Machine-learning estimates, not calculations

{"compound": "Fe (110) deposited on RbI (110)", "method": "surrogate r²SCAN+rVV10", "remark": "this method failed a lab check: work of separation", "interfacial work of separation [J/m²]": 0.49}
{"compound": "Cr (110) deposited on ErMg (100)", "method": "surrogate r²SCAN+rVV10", "interfacial work of separation [J/m²]": 2.73}
{"compound": "TaP (001) deposited on Ti₂C (100)", "method": "surrogate r²SCAN+rVV10", "interfacial work of separation [J/m²]": 3.78}
{"compound": "YAg (100) deposited on LaCu₂ (101̄1)", "method": "surrogate r²SCAN+rVV10", "interfacial work of separation [J/m²]": 2.07}
{"compound": "YAg (100) deposited on YSi (010)", "method": "surrogate r²SCAN+rVV10", "interfacial work of separation [J/m²]": 1.81}
{"compound": "P63/mmc LaSeF(10-12) on I41/a CaZnF4(101)", "method": "surrogate r²SCAN+rVV10", "interfacial work of separation [J/m²]": 1.18}
{"compound": "ZrTe₃ (101̄) deposited on CuGaSe₂ (110)", "method": "surrogate r²SCAN+rVV10", "remark": "this method failed a lab check: work of separation", "interfacial work of separation [J/m²]": 0.52}
{"compound": "LaMg₃ (110) deposited on AlP (110)", "method": "surrogate r²SCAN+rVV10", "remark": "this method failed a lab check: work of separation", "interfacial work of separation [J/m²]": 1.69}